# Properties predicted by machine learning (not simulated directly)

BaSi₇Sb₁₀ (P1); ML-r2SCAN; static dielectric constant 22
Li₃AcZn₂B₂S₈ (I4mm), interstitial boron, defect formation energy minimized over growth conditions; ML-r²SCAN+rVV10 with HSE06 band edges (remark: further charges may be stable); formation energy with Fermi level in mid gap 2.9 eV
amorphous SiO₂–Al₂O₃–MgO (65.5 mol% SiO₂, 17 mol% Al₂O₃, 17.5 mol% MgO); ML-r2SCAN (remark: a learned potential made the glass); formation energy -3.0 eV/atom
NiRuF₆ (nickel ruthenium fluoride) (P3̄1c), (202̄1) slab, from the bulk band edges; ML-r2SCAN; ionization energy 7.2 eV
Rb3Co(SmO3)(VO4) (P21); ML-HSE06; electronic permittivity 3.1
Ni₉AlAs₂ (nickel aluminum arsenide) (P4/mmm); ML-r2SCAN; estimated band gap 0.0 eV
amorphous TiO₂-GeO₂-SiO₂ (molar ratio 48:28:24); ML-r2SCAN (remark: a learned potential made the glass); static dielectric constant 11
Ca₆TeSe₅ (C2/m); ML-r²SCAN and r²SCAN+rVV10; static dielectric constant 11